Estimates, from a fitted model

For each compound: ML-estimated band-gap energy [eV]; ML-estimated formation enthalpy [eV per atom]
Na<sub>2</sub>ZnGeSe<sub>4</sub> | 2.4 -0.87
Mg<sub>4</sub>P<sub>3</sub> | 1.6 -0.81
MnSe3F | 1.6 -0.86
potassium tetraiodopalladate | 1.3 -1.09
CoGe<sub>3</sub>P<sub>3</sub> | 0.9 -0.25
Cs<sub>4</sub>CdI<sub>6</sub> | 4.2 -1.54
Ga2SiAg2Se6 | 2.3 -0.56
V12Ag2HgGe4S28 | 0.63 -0.88
Tm<sub>5</sub>AgS<sub>8</sub> | 2.3 -2.05
PrAsSe<sub>4</sub> | 1.4 -0.95
LiLaSiSe<sub>4</sub> | 2.8 -1.43
CuIn0.4Ga0.6Se2 | 1.3 -0.55
ZnSn<sub>3</sub>Se<sub>6</sub>S | 1.5 -0.49
Zn3PtSe3S2 | 1.5 -0.63
Cs2Na0.99K0.01GdBr6 (Fm-3m) | 4.8 -2.15
Cs<sub>2</sub>PtI<sub>5.94</sub>F<sub>0.06</sub> | 1.3 -0.93
RbBi<sub>3</sub>O<sub>5</sub> | 2.7 -1.37
K<sub>2</sub>Gd<sub>2</sub>Sb<sub>2</sub>S<sub>9</sub> | 2.0 -1.22
KYSe2 | 3.3 -2.02
Ga<sub>2</sub>Ni<sub>3</sub>Hg<sub>4</sub>Pd<sub>6</sub>Se<sub>16</sub> | 0.66 -0.39
HgS<sub>0.96</sub>O<sub>0.04</sub> | 1.7 -0.26
Sr<sub>3</sub>Sn<sub>1.7</sub>In<sub>1.3</sub>S<sub>8</sub> | 2.5 -1.42
cubic Si<sub>0.6</sub>Sn<sub>0.4</sub> (Fd-3m) | 0.79 0.05
FeBi(TeO<sub>3</sub>)<sub>3</sub> | 2.4 -1.26